Please note that all values here are machine-learned estimates of the indicated method's results, not actual calculations or measurements. Some random noise has been added.

Within surrogate HSE06, the association energy (energy released on pairing, with all species neutral) for the nearest-neighbour pair of the Sc interstitial and an interstitial Cu atom in TiO2 (I41/amd) comes to -0.4 eV.
Within surrogate HSE06, the binding energy (energy released when two neutral defects form a neutral pair) for the 1NN complex of substitutional F on the Se site with a single F atom replacing Se in monolayer WSe2 comes to 1.58 eV.
For the 1NN complex of Sr on the Si sublattice with a substitutional Mo atom in silicon, surrogate HSE06 gives the binding energy (drop in energy from two distant neutral defects to one neutral pair) as 2.7 eV.
Using surrogate HSE06, we find that the pairwise binding energy for the nearest-neighbour configuration of interstitial Zr and substitutional P on the C site in diamond (remark: all defects neutral) is 2.91 eV.
As for the Sb-on-C substitution as a nearest neighbour of one Se atom in place of a host C atom in SiC (P63mc), the pair dissociation energy (energy needed to split the neutral pair into isolated neutral defects) with surrogate HSE06 comes out at 0.12 eV.
Note on interstitial S at the boundary between SiGe(110) and a film of Al (fcc) (remark: an idealized interface): bulk-to-interface transfer energy (dopant energy at the best interface site minus that in the semiconductor) with surrogate r2SCAN is -1.4 eV.
Surrogate HSE06 puts the pair binding energy for Si substituting for P in the first coordination shell of Au substituting for In in InP (remark: all defects neutral) at 0.56 eV.
Our surrogate r2SCAN estimate of the energy of segregation (dopant at the optimal interface site minus dopant in the semiconductor) for Se on a host lattice site at the interface between ZrMo2 and Si(110) (remark: an idealized interface) is -2.9 eV.
For Ru substituting for Si adjacent to Be on a host lattice site in Si, we find the surrogate HSE06 neutral-pair binding energy to be 1.03 eV.
In the surrogate r2SCAN+rVV10 description of an interface holding 4.1 atoms/nm² of H between TiN(001) and Ti-ended Ti3SiC2(0001) (312 MAX structure) (remark: this method has passed no lab check, and failed one on pairs that react), the relaxed separation work (lower of the values for leaving the impurity on the film or on the substrate) is about 2.24 J/m².
For Te on the Ge sublattice and the Ta_i defect on neighbouring sites in Ge (Fd-3m) (remark: all defects neutral), surrogate HSE06 gives the pairwise binding energy as about 0.93 eV.
If surrogate r2SCAN+rVV10 is used for an interface holding 3.8e14 Cl atoms per square centimetre between Sb(0001) and baddeleyite-type HfO2(-111) (remark: this method failed a lab check: a work of adhesion's change between two substrates), the resulting relaxed separation work (lower of the values for leaving the impurity on the film or on the substrate) is about 0.4 J/m².
Question: For the nearest-neighbour configuration of La on the Si sublattice and a single Fe atom replacing Si in SiGe (remark: all defects neutral), what is the binding energy in surrogate HSE06? Answer: 1.1 eV.
For the Sb-on-Ge substitution at the interface of Lu3Si5 on Ge(111) (remark: an idealized interface), we find the surrogate r2SCAN dopant segregation energy (best interface site relative to the semiconductor interior, negative if the interface is preferred) to be -1.5 eV.
Density functional theory with surrogate r2SCAN puts the best-site segregation energy (interface minus semiconductor interior) for the V3Ge/Si(110) heterointerface hosting an interstitial Cr atom (remark: an idealized interface) at -2.35 eV.
We report the surrogate r2SCAN segregation energy for the Zr interstitial located at the Si(111)/PdCoO2 boundary (remark: an idealized interface) as -3.3 eV.
